{"compound": "GaP(001)/ScAg interface", "method": "ML-r²SCAN", "interfacial energy per unit area (γ_int) [J m-2]": -1.05}
{"compound": "melt-quenched amorphous (SiO2)0.59(Y2O3)0.133(MgO)0.205(Al2O3)0.072", "method": "ML-r²SCAN", "remark": "a learned potential made the glass", "per-atom formation energy [eV per atom]": -3.16}